Rough figures, taken from calculations and perturbed at random

monoclinic HfO2 in P21/c, Si on the Hf sublattice with interstitial O as its nearest neighbour
functional: approximate HSE06
remark: some electrons of Si_Hf–O_i(-4) may be the host's own; Si_Hf–O_i(-4) may not be converged
transition level above valence band (-2/-4): 5.45 eV

wurtzite GaN, In(i)(+1)
functional: approximate r2SCAN
remark: In r2SCAN a form with the displaced host atom further from the guest, or the host further rearranged, lies up to 0.2 eV below the lowest compact form
migration barrier (within the (0 0 1) plane): 1.16 eV

4H-SiC, Ga_Si-V_C pair
functional: approximate HSE06
binding energy (positive if they attract) (between neutral defects): 3.47 eV

monoclinic ZrO2, nearest-neighbor pair of tantalum on the zirconium site and strontium in place of one zirconium atom
functional: approximate HSE06
remark: the host may rearrange around Sr_Zr(0)
E_B (neutral): 3.56 eV

theta-Al2O3, Ga on Al's site next to a vacancy of O
functional: approximate HSE06
ε(-1/-2) − E_V: 6.17 eV

wurtzite AlN, 1NN complex of the Mg_Al substitutional defect with one H atom in an interstitial position
functional: approximate HSE06
binding energy associated with Mg_Al(-1) + H_i(-1) → Mg_Al–H_i(-2): -0.51 eV

silicon, Bi on Si's site next to Zn on Si's site
functional: approximate HSE06
fixed-charge binding energy (q = 0): 1.05 eV

β-Ga2O3, F_O-Ti_Ga pair
functional: approximate HSE06
+2/+1 transition level relative to the CBM (downward): 1.42 eV

bixbyite In2O3, Hf_In-Mg_In pair
functional: approximate HSE06
+1/0 thermodynamic level (from VBM): 0.37 eV

HfZrO4 in Pc, 1NN complex of the Mg_Hf substitutional defect with the Ga-on-Hf substitution, an ordered alloy
functional: approximate HSE06
remark: the host may rearrange around Ga_Hf–Mg_Hf(+2); the host may rearrange around Ga_Hf(+1); the host may rearrange around Mg_Hf(+1); a lower state of Mg_Hf(+1) may be missing
binding energy (positive if they attract) (Ga_Hf(+1) + Mg_Hf(+1) → Ga_Hf–Mg_Hf(+2)): 0.19 eV

low quartz (SiO2), S_O substitution beside F replacing an O atom
functional: approximate HSE06
remark: the host may rearrange around F_O–S_O(+2); S_O(+2) may not be converged; the host may rearrange around S_O(+2)
binding energy (positive if they attract) (Fermi level at the valence band's top): -0.84 eV